Note: every value here is a machine-learned estimate of the named method's result; none was calculated or measured. Some random noise has been added.

Question: For one As atom in place of a host Si atom in the interfacial region of ErPt3/SiGe(001) (remark: an idealized interface), what is the solute segregation energy (energy with the dopant at its preferred interface site less that with it in the semiconductor) in estimated r2SCAN? Answer: -0.5 eV.
Q: What is the estimated r2SCAN interface segregation energy (referenced to the dopant inside the semiconductor, negative if the best interface site attracts it) for the Cu interstitial at the SiGe(110) face beneath a layer of PdCu3 (remark: an idealized interface)? A: about -1.62 eV.
This section concerns a single Zn interstitial at the interface of Si(111) with an overlayer of Mo8P5 (relaxed from COD 1527600) (remark: an idealized interface), whose segregation energy (final minus initial energy as the dopant leaves the semiconductor interior for the best interface site) in estimated r2SCAN is -1.8 eV.
The segregation energy (dopant energy at the best interface site minus that inside the semiconductor) obtained with estimated r2SCAN for a single O interstitial at the interface of Pt on Si(110) (remark: an idealized interface) is -1.1 eV.
This section concerns a single Fe interstitial at the interface between Li and Ge(110) (remark: an idealized interface), whose best-site segregation energy (interface minus semiconductor interior) in estimated r2SCAN is -1.1 eV.
For the segregation energy (best interface site versus semiconductor bulk, negative values favour pile-up) of the Ta_i defect at the junction of amorphous HfTiO4 and Si(001) (remark: an idealized interface; a learned potential made the glass), estimated r2SCAN yields -0.24 eV.
Estimated r2SCAN | Sn at a site normally held by Si at the VGe2 (CrSi2 type)/SiGe(001) interface (remark: an idealized interface) | dopant segregation energy | about -0.3 eV
In the estimated r2SCAN description of a single Si atom replacing Ge at the interface that Ge(111) forms with Rh2Ge (remark: an idealized interface), the segregation energy per atom (most stable interface position minus a position inside the semiconductor) is -0.68 eV.
The predicted dopant segregation energy (positive if the dopant prefers the semiconductor interior to every interface site) for Li at an interstitial site placed at the YSb-on-Si(001) interface (remark: an idealized interface), using estimated r2SCAN, is -0.69 eV.
Estimated r2SCAN puts the interface segregation energy (referenced to the dopant inside the semiconductor, negative if the best interface site attracts it) for the Co interstitial where YSi meets SiGe(001) (remark: an idealized interface) at about -2.2 eV.
The estimated r2SCAN number for the bulk-to-interface segregation energy of substitutional N at the buried interface of Pt2Si-covered SiGe(001) (remark: an idealized interface) is about 0.6 eV.
Applied to a single Pd interstitial at the Si(001) face beneath a layer of CuSe2 (remark: an idealized interface), estimated r2SCAN gives the interface segregation energy as about -1.1 eV.
System: ScRu on Ge(001) with the Zn_i defect at the interface (remark: an idealized interface); functional: estimated r2SCAN; segregation energy (minimum dopant energy over interface sites minus its energy within the semiconductor): -2.4 eV.
The short answer is that the estimated r2SCAN bulk-to-interface segregation energy for the Ga-on-Si substitution at the interface of Li on Si(111) (remark: an idealized interface) is about -0.8 eV.
With estimated r2SCAN, the best-site segregation energy for the O interstitial at the interface of Ca on Si(111) (remark: an idealized interface) is -1.4 eV.
The interface segregation energy obtained with estimated r2SCAN for the Mo_i defect at the interface of Ru2Si on SiGe(001) (remark: an idealized interface) is -2.21 eV.
The table lists the estimated r2SCAN interface segregation energy (lowest-energy interface site minus semiconductor bulk site) for the SrSi (relaxed from COD 1538529)/Si(110) heterointerface hosting one vanadium atom in an interstitial position (remark: an idealized interface) as -0.73 eV.
